Surrogate-model predictions for materials that may not exist

ML-r2SCAN+rVV10 run on amorphous Sb29As26Zn7Se38 (remark: a learned potential made the glass) finished: per-atom formation energy = -0.1 eV atom⁻¹
ML-r2SCAN+rVV10 run on amorphous Zr57Al24H19 at 2.447 g/cm³ (remark: a learned potential made the glass) finished: per-atom formation energy = -0.2 eV atom⁻¹
ML-r2SCAN+rVV10 run on amorphous Sn83Mg13Si4 oxide (remark: a learned potential made the glass) finished: per-atom formation energy = -1.9 eV atom⁻¹
ML-r2SCAN+rVV10 run on amorphous Al43Ba32Si25 oxynitride with 50% N (remark: a learned potential made the glass) finished: per-atom formation energy = -2.2 eV atom⁻¹
ML-DFT (r2SCAN) run on amorphous Co0.81B0.12Hf0.07 (remark: a learned potential made the glass) finished: per-atom formation energy = 0.0 eV atom⁻¹
ML-r2SCAN+rVV10 run on amorphous As68Pb32 oxide (remark: a learned potential made the glass) finished: per-atom formation energy = -1.5 eV atom⁻¹
ML-r2SCAN+rVV10 run on amorphous zirconium lanthanum oxynitride (Zr0.85La0.15O0.903N0.681) (remark: a learned potential made the glass) finished: per-atom formation energy = -2.8 eV atom⁻¹
ML-r2SCAN+rVV10 run on amorphous Te0.72Ge0.16Se0.12 (remark: a learned potential made the glass) finished: per-atom formation energy = 0.1 eV atom⁻¹
ML-r2SCAN+rVV10 run on amorphous Al0.57Sr0.3La0.13Ox (remark: a learned potential made the glass) finished: per-atom formation energy = -3.3 eV atom⁻¹
ML-r2SCAN+rVV10 run on amorphous Sn0.68Nb0.17In0.15Ox (remark: a learned potential made the glass) finished: per-atom formation energy = -2.0 eV atom⁻¹
ML-r2SCAN+rVV10 run on amorphous In54C26Zn20 oxide (remark: a learned potential made the glass) finished: per-atom formation energy = -1.9 eV atom⁻¹
ML-r2SCAN+rVV10 run on amorphous Zr0.53Hf0.22Si0.13Ta0.12Ox (remark: a learned potential made the glass) finished: per-atom formation energy = -3.5 eV atom⁻¹